Surrogate-model predictions

P4/mbm Nb3B2(110) on P-3m1 HfTe2(0001)
functional: ML-estimated r²SCAN+rVV10
interfacial work of separation: 1.7 J m⁻²

cubic Co2MnSi (111)/orthorhombic YGe (111) stack
functional: ML-estimated r²SCAN+rVV10
interfacial work of separation: 3.2 J m⁻²

cubic BaMoO3 (100)/tetragonal In (101) stack
functional: ML-estimated r²SCAN+rVV10
interfacial work of separation: 1.1 J m⁻²

hexagonal Tm (0001)/tetragonal TaNi2 (001) stack
functional: ML-estimated r²SCAN+rVV10
interfacial work of separation: 4.1 J m⁻²

orthorhombic Pd3S (111)/cubic TbHg (110) stack
functional: ML-estimated r²SCAN+rVV10
interfacial work of separation: 3.1 J m⁻²

cubic HoTe (100)/hexagonal V2AlC (10-10) stack
functional: ML-estimated r²SCAN+rVV10
interfacial work of separation: 1.3 J m⁻²

C2/c Ta2O5(100) on Fm-3m PbF2(111)
functional: ML-estimated r²SCAN+rVV10
interfacial work of separation: 1.2 J m⁻²

cubic LiTl (111)/cubic ThRh3 (100) stack
functional: ML-estimated r²SCAN+rVV10
interfacial work of separation: 3.1 J m⁻²

Sr (001)–δ-MoN-structured MoN (0001) interface
functional: ML-estimated r²SCAN+rVV10
remark: this method has passed no lab check, and failed one on pairs that react
interfacial work of separation: 2.5 J m⁻²

cubic Pd13Te3 (100)/cubic CoAl (100) stack
functional: ML-estimated r²SCAN+rVV10
interfacial work of separation: 4.3 J m⁻²

Li (110)–orthorhombic perovskite-structured CaSnO3 (001) interface
functional: ML-estimated r²SCAN+rVV10
remark: this method failed a lab check: a work of adhesion's change between two substrates
interfacial work of separation: 3.1 J m⁻²

Cu(111) on ZrO2(110) (polar orthorhombic hafnia structure)
functional: ML-estimated r²SCAN+rVV10
remark: this method failed a lab check: a work of adhesion's change between two substrates
interfacial work of separation: 1.3 J m⁻²

RuAl (110)–anti-anatase-structured Mo2N (101) interface
functional: ML-estimated r²SCAN+rVV10
remark: this method has passed no lab check, and failed one on pairs that react
interfacial work of separation: 4 J m⁻²

cubic ThN (100)/cubic AlAs (100) stack
functional: ML-estimated r²SCAN+rVV10
remark: this method failed a lab check: work of separation
interfacial work of separation: 1.9 J m⁻²

P63/mmc Er(0001) on Pmmn RuB2(001)
functional: ML-estimated r²SCAN+rVV10
interfacial work of separation: 4 J m⁻²

Pmc21 ScAlN2(110) [wurtzite (10-10)] on Pnma BaBr2(100)
functional: ML-estimated r²SCAN+rVV10
interfacial work of separation: 0.7 J m⁻²